Rough figures, taken from calculations and perturbed at random

When the nearest-neighbour configuration of P substituting for Si and F substituting for C in 4H-SiC is calculated with approximate HSE06, the energy of the +3/+2 transition above the valence band top is -0.01 eV.
When a nearest-neighbor pair of a vacant In site and Mg at an In site in bixbyite In2O3 is calculated with approximate HSE06, the pair binding energy at total charge -1 is -0.47 eV.
When substitutional La on the Hf sublattice next to La replacing a Hf atom in polar orthorhombic HfO2 is calculated with approximate HSE06, the binding energy (positive if they attract) (La_Hf(0) + La_Hf(0) → La_Hf–La_Hf(0)) is 0.28 eV.
We ran approximate HSE06 on a vacant N site directly beside Hf occupying one Al site in wurtzite AlN and found that its association energy for Hf_Al(0) + v_N(-1) → Hf_Al–v_N(-1) is 2.91 eV.
We ran approximate HSE06 on Ta substituting for Hf and the Si_Hf substitutional defect on neighbouring sites in HfZrO4 (Pc) (an ordered alloy) and found that its energy released by the reaction Si_Hf(0) + Ta_Hf(+1) → Si_Hf–Ta_Hf(+1) is 0.43 eV.
We ran approximate r2SCAN on Hf on Ga moving with a neighbouring V_Ga [-2] in β-Ga2O3 (remark: r2SCAN's barrier changed by -0.35 eV from the smaller supercell to the larger, so it may not be converged in the cell's size) and found that its migration barrier (along [0 1 0]) is 2.32 eV.
When Sr replacing a Zr atom next to a F interstitial in monoclinic ZrO2 (P21/c) is calculated with approximate HSE06 (remark: Sr_Zr–F_i(-1) can rearrange into a lower defect; the host may rearrange around Sr_Zr–F_i(-1); Sr_Zr–F_i can rearrange into a lower defect; the host may rearrange around Sr_Zr(0); F_i can rearrange into a lower defect), the binding energy (positive if they attract) (Sr_Zr(0) + F_i(-1) → Sr_Zr–F_i(-1)) is 2.49 eV.
We ran approximate HSE06 on a nearest-neighbor pair of a copper interstitial and a B_Si substitution in alpha-quartz SiO2 and found that its energy gain upon B_Si(-1) + Cu_i(+1) → B_Si–Cu_i(0) is 1.25 eV.